Surrogate-model predictions for real and hypothetical materials.

Ni (111) bonded to Mo2B (101); ML-r2SCAN+rVV10 (remark: this method failed a lab check); separation work 4.70 J m⁻²
tetragonal Zr2ScFe4Si3B6Ru8 (211) in I4/mcm; ML-r²SCAN; surface energy 2.51 J m⁻²
Au in Fm-3m, dilute Nb solute; ML-r²SCAN; impurity solution energy relative to its pure element 0.14 eV
trigonal CuGaP2Se6 in P-31c; ML-r2SCAN+rVV10; hole effective mass 1.72 m_e